ML-DFT-r2SCAN gives Sr3AsP (space group Pnma) (temperature: 300) an isotope-pure κph at T = 300 K, averaged over directions (BTE, r2SCAN) of 1.3 W m-1 K-1.

ML-DFT-r2SCAN gives InAl2Sb3 (space group P3m1) (temperature: 300) an isotope-pure κph at T = 300 K, averaged over directions (BTE, r2SCAN) of 19 W m-1 K-1.

ML-DFT-r2SCAN gives FrVN2 (space group Fd-3m) (at a temperature of 300 K) a lattice thermal conductivity κ_pure of isotopically pure material of 7 W m-1 K-1.

ML-r²SCAN+rVV10 predicts that K3AsSeS3 (space group R3c) (at a temperature of 300 K) has a lattice thermal conductivity κ_pure of isotopically pure material of 0.5 W m-1 K-1.

ML-DFT-r2SCAN predicts that MgAl2SnN4 (space group I-42m) (temperature: 300) has an isotope-pure κph at T = 300 K, averaged over directions (BTE, r2SCAN) of 76 W m-1 K-1.

ML-r²SCAN+rVV10 predicts that CSe2 (space group P63/mmc) (temperature: 300) has an isotope-pure κph at T = 300 K, averaged over directions (BTE, r2SCAN) of 5 W m-1 K-1.

ML-DFT-r2SCAN gives ordered Sr0.5Ca0.5O (space group P4/mmm) (at a temperature of 300 K) a lattice thermal conductivity κ_pure of isotopically pure material of 7 W m-1 K-1.

ML-r²SCAN+rVV10 gives FeSn2Ge2S5 (space group P2_1/c) (temperature: 300) an isotope-pure κph at T = 300 K, averaged over directions (BTE, r2SCAN) of 1.3 W m-1 K-1.

ML-DFT-r2SCAN gives Ca2UO5 (dicalcium uranate) (space group C2/c) an isotope-pure κph at T = 300 K, averaged over directions (BTE, r2SCAN) of 3 W m-1 K-1.

ML-DFT-r2SCAN gives RbLiSiF6 (space group P312) (at a temperature of 300 K) a lattice thermal conductivity κ_pure of isotopically pure material of 1.7 W m-1 K-1.

ML-DFT-r2SCAN gives Tb3Cu3Sb4 (space group I-43d) (temperature: 300) an isotope-pure κph at T = 300 K, averaged over directions (BTE, r2SCAN) of 2.3 W m-1 K-1.

ML-r²SCAN+U predicts that MgTl2Co2Au2F14 (space group P2_13) (at a temperature of 300 K) has a lattice thermal conductivity κ_pure of isotopically pure material of 0.6 W m-1 K-1.

ML-r²SCAN+rVV10 predicts that Mn2CrTe3 (space group Ibam) (at a temperature of 300 K) has a lattice thermal conductivity κ_pure of isotopically pure material of 2.2 W m-1 K-1.

ML-r²SCAN+U predicts that CrFeO(TiO4) (space group Pnma) (at a temperature of 300 K) has a lattice thermal conductivity κ_pure of isotopically pure material of 9 W m-1 K-1.

ML-r²SCAN+rVV10 gives Hf2FeNiBi2 (space group I-42d) an isotope-pure κph at T = 300 K, averaged over directions (BTE, r2SCAN) of 12 W m-1 K-1.

ML-DFT-r2SCAN predicts that Ca2ZnO2F2 (space group I4/mmm) (at a temperature of 300 K) has a lattice thermal conductivity κ_pure of isotopically pure material of 6 W m-1 K-1.

ML-DFT-r2SCAN predicts that Ba5Te3PNO14 (space group P4/nmm) has an isotope-pure κph at T = 300 K, averaged over directions (BTE, r2SCAN) of 1.0 W m-1 K-1.

ML-DFT-r2SCAN predicts that BiCuO2 (space group P63/mmc) (at 300 K) has a lattice thermal conductivity κ_pure of isotopically pure material of 7 W m-1 K-1.

ML-DFT-r2SCAN gives ordered Ti0.2Hf0.8O2 (space group P4_2/mnm) (temperature: 300) an isotope-pure κph at T = 300 K, averaged over directions (BTE, r2SCAN) of 7 W m-1 K-1.

ML-DFT-r2SCAN gives Rb5KTi2O7 (space group P21) (temperature: 300) an isotope-pure κph at T = 300 K, averaged over directions (BTE, r2SCAN) of 0.6 W m-1 K-1.

ML-r²SCAN+rVV10 gives Gd2Lu2SiGe2O12 (space group P1) an isotope-pure κph at T = 300 K, averaged over directions (BTE, r2SCAN) of 2.7 W m-1 K-1.

ML-DFT-r2SCAN predicts that Cd3MnSe4 (space group I-42m) (at 300 K) has a lattice thermal conductivity κ_pure of isotopically pure material of 6 W m-1 K-1.

ML-DFT-r2SCAN predicts that C20H24CuN2O4 (space group P-1) (at a temperature of 300 K) has a lattice thermal conductivity κ_pure of isotopically pure material of 1.6 W m-1 K-1.

ML-DFT-r2SCAN gives Sc2Hf4O11 (space group Amm2) an isotope-pure κph at T = 300 K, averaged over directions (BTE, r2SCAN) of 4 W m-1 K-1.